P4/nmm LaOBr(001) on P21/c HfO2(111) / ML-r²SCAN+rVV10 with HSE06 band edges / valence band offset ΔEv (positive if lower in HfO2) -0.04 eV